Rough figures, taken from calculations and perturbed at random.

If approximate r2SCAN (Ansatz, on a learned potential's structure, coarse mesh) is used for the Cu Σ3(110) twist GB with substitutional S at the open site, the resulting segregation energy per defect is about -0.89 eV.
The segregation energy per defect for the Rh Σ19(331) GB with F substituting for Rh at the open site, according to approximate r2SCAN (Ansatz, on a learned potential's structure, grain ang: 16, mesh ang: 32, relaxed ang: 11), is -2.16 eV.
What does approximate r2SCAN (Ansatz, on a learned potential's structure, grain ang: 14, mesh ang: 32, relaxed ang: 10) give for the segregation energy per defect of a Σ = 13 (320) boundary in molybdenum with two atoms missing (one from the expanded site, one from the compressed site)? about -2.47 eV.
In the case of a Σ5(210) Cu GB with S_Cu at the tight site in a cell enlarged by a factor of 2, the segregation energy per defect from approximate HSE06 (VASP, on a learned potential's structure, coarse mesh) is about -0.88 eV.
Going by approximate r2SCAN (Ansatz, relaxing), the segregation energy per defect for a Σ3(112) grain boundary in Cu with C in hole 1 and C in hole 3 and its roomy atom taken out and its tight atom taken out should be -0.5 eV.
Within the approximate r2SCAN (Ansatz, on a learned potential's structure, mesh ang: 32, spin orbit: True) approximation, the segregation energy per defect for W Σ3(111) GB (model 2, W vacancy at the tight site) takes the value about -4.44 eV.
In the approximate DFT (r2SCAN) description of a Σ3(111) grain boundary in Mo with O in hole 1 and S in hole 3 and its roomy atom taken out and S for its tight atom, the segregation energy per defect is about -1.4 eV.
According to approximate r2SCAN (VASP, on a learned potential's structure, mesh ang: 32), the segregation energy per defect for a Σ9(221) grain boundary in Ir with H in hole 1 and H in hole 2 and H in hole 3 equals about -0.78 eV.
Question: For a Σ11(113) GB in Cu with interstitial S (site 2) and substitutional O (compressed site) in a 2× supercell, what is the segregation energy per defect in approximate DFT (r2SCAN)? Answer: about -0.3 eV.
For a Σ27(115) cobalt grain boundary with silicon replacing the host atom at the crowded site, approximate r2SCAN (VASP, cutoff ev: 450, mesh ang: 32) gives the segregation energy per defect as about 0.06 eV.
Checked the approximate r2SCAN (Ansatz, mesh ang: 32) segregation energy per defect for a Σ9(221) grain boundary in Co with P at interstitial site 1 and got -0.79 eV.
For the Σ3 twist (110) copper grain boundary with C and S substituting for Cu at the expanded and compressed sites, respectively, we find the approximate r2SCAN (VASP, on a learned potential's structure, cutoff ev: 450, mesh ang: 32) segregation energy per defect to be -0.39 eV.
According to approximate DFT (r2SCAN), the segregation energy per defect for a Ru (10-11) grain boundary with interstitial O at sites 2 and 3 and substitutional O at the tight site in a 4-fold supercell equals about -0.98 eV.
At the approximate DFT (r2SCAN) level, the segregation energy per defect for a Σ3(111) grain boundary in Rh with H at interstitial site 1 is about -0.29 eV.
The entry for a Σ3(111) grain boundary in Mo with S at interstitial site 1 records the approximate r2SCAN (Ansatz, on a learned potential's structure, grain ang: 18, mesh ang: 32, relaxed ang: 11) segregation energy per defect as about -2.3 eV.
Property: segregation energy per defect; system: a Σ5(310) grain boundary in W with S for its tight atom; approximate r2SCAN (VASP, on a learned potential's structure, cutoff ev: 450, mesh ang: 32, semicore: True) value: about -3.01 eV.
Evaluating the segregation energy per defect for a Σ3(112) grain boundary in Mo with C in hole 2 and its tight atom taken out, in a 2-fold cell with approximate r2SCAN (Ansatz, on a learned potential's structure, grain ang: 14, mesh ang: 32, relaxed ang: 10) gives about -0.90 eV.
Question: For a Σ11(113) grain boundary in Rh with P in hole 1 and H in hole 2, what is the segregation energy per defect in approximate r2SCAN (Ansatz, on a learned potential's structure, coarse mesh)? Answer: about -0.04 eV.
